Estimated by a model fitted to DFT

| formula | symmetry | system | method | result |
|---|---|---|---|---|
| cubic In2O3 | - | interstitial Cu atom paired with a Sc substitutional on In | ML-estimated DFT-HSE06 | binding energy (positive if they attract) (Fermi level at the host's own trapped hole's level) 0.05 eV |
| AlN | - | interstitial O atom paired with a Sr substitutional on Al | ML-DFT-HSE06 | binding energy (positive if they attract) (Sr_Al(-1) + O_i(0) → Sr_Al–O_i(-1)) 0.74 eV |
| TeZn | - | interstitial H atom paired with an As substitutional on Zn | ML-estimated DFT-HSE06 | binding energy (positive if they attract) (As_Zn(+1) + H_i(+1) → As_Zn–H_i(+2)) 0.09 eV |
| diamond cubic Si | Fd-3m | vacancy of Si next to interstitial Na | estimated DFT-HSE06 | binding energy (positive if they attract) (v_Si(-1) + Na_i(+1) → v_Si–Na_i(0)) 1.02 eV |
| GaInO4Zn | No. 10 | Ta substitutional on Ga paired with an In-on-Zn antisite, an ordered alloy | ML-predicted DFT-HSE06 | binding energy (positive if they attract) (Fermi level at mid-gap) -0.62 eV |
| HfO2 | No. 29 | interstitial N atom paired with an interstitial Mn atom | ML-predicted DFT-HSE06 | binding energy (positive if they attract) (Mn_i(0) + N_i(-1) → Mn_i–N_i(-1)) 0.45 eV |
| InP | - | Cd substitutional on In paired with a B substitutional on In | estimated DFT-HSE06 | binding energy (positive if they attract) (between neutral defects) 0.04 eV |
| α-OSn | - | W substitutional on Sn paired with a C substitutional on Sn | ML-DFT-HSE06 | binding energy (positive if they attract) (Fermi level at mid-gap) 0.47 eV |
| α-quartz O2Si | No. 154 | interstitial H atom paired with a Sc substitutional on Si | ML-predicted DFT-HSE06 | binding energy (positive if they attract) (Sc_Si(-1) + H_i(+1) → Sc_Si–H_i(0)) 1.9 eV |
| cubic O3Sc2 | - | interstitial Fe atom paired with an O-site vacancy | ML-predicted DFT-HSE06 | binding energy (positive if they attract) (v_O(-1) + Fe_i(0) → v_O–Fe_i(-1)) 1.11 eV |
| 4H-CSi | No. 186 | interstitial N atom paired with a Be substitutional on Si | ML-DFT-HSE06 | binding energy (positive if they attract) (Be_Si(-1) + N_i(0) → Be_Si–N_i(-1)) 2.4 eV |
| rutile O2Sn | - | interstitial Be atom paired with a P substitutional on O | estimated DFT-HSE06 | binding energy (positive if they attract) (P_O(-1) + Be_i(+2) → P_O–Be_i(+1)) 1.51 eV |